# ML estimates for possibly hypothetical materials (not first-principles results)

1. Ru$_{4}$Ir$_{4}$Cu$_{3}$AlY$_{8}$ (space group Imm2, no. 44): ML-r2SCAN longitudinal sound speed 4.40 km/s
2. Nb$_{2}$SrSe$_{4}$ (space group Pbcm, no. 57): ML-r2SCAN longitudinal sound speed 4.58 km/s
3. cadmium selenide (CdSe) (space group P6$_{3}$mc, no. 186): ML-r2SCAN+rVV10 longitudinal sound speed 3.63 km/s
4. Ir$_{4}$Mg$_{3}$Ti (space group Im-3m, no. 229): ML-r2SCAN longitudinal sound speed 5.01 km/s
5. Pt$_{2}$Co$_{3}$V$_{3}$ (space group Pmmm, no. 47): ML-r2SCAN longitudinal sound speed 5.33 km/s
6. PtNi$_{4}$ (space group Immm, no. 71): ML-r2SCAN longitudinal sound speed 5.35 km/s
7. PbGa$_{2}$La$_{5}$ (space group I4/mcm, no. 140): ML-r2SCAN longitudinal sound speed 3.18 km/s
8. Ti$_{2}$PtRhLa (space group P4/nmm, no. 129): ML-r2SCAN longitudinal sound speed 4.35 km/s
9. Ti2AuRh (space group P4/mmm): ML-r2SCAN longitudinal sound speed 4.95 km/s
10. CuTiGe$_{4}$Sb (space group C2, no. 5): ML-r2SCAN longitudinal sound speed 4.84 km/s
11. Ba2MgGa6Fe3Ir (space group P-3m1): ML-r2SCAN longitudinal sound speed 4.02 km/s
12. Ga$_{3}$NbLa$_{2}$ (space group P6$_{3}$/mmc, no. 194): ML-r2SCAN longitudinal sound speed 4.31 km/s